KNaBa₂Ag₂Po₂Te₄ (Pmmn) was studied in ML-r2SCAN+rVV10, where its estimated band gap equals 0.00 eV.